Estimated by a model fitted to DFT

α-Al2O3, complex of the O monovacancy and an interstitial Na atom at nearest-neighbour separation; ML-estimated HSE06; binding energy (positive if they attract) (between neutral defects): 2.44 eV